Surrogate-model predictions for materials that may not exist

| formula | symmetry | functional | remark | result |
|---|---|---|---|---|
| rhombohedral strontium gadolinium iron oxide (Sr3GdFeO6) | R-3c | ML-r2SCAN+U | without LO-TO splitting | highest zone-center phonon 578 cm-1 |
| triclinic Ag2Cu2Er2Pd15Pt15Y2 | P1 | ML-r2SCAN meta-GGA | - | plasma frequency 3.0 eV |
| Ni3Be on top of amorphous Al2O3 | - | ML-r2SCAN meta-GGA | a learned potential made the glass | unrelaxed work of separation 1.9 J/m² |
| ZnO/Ga0.6875Al0.3125N heterojunction, pseudomorphic on GaN(0001) | - | ML-HSE06 + SOC | this method failed a lab check | hole barrier from the first layer into the second 0.3 eV |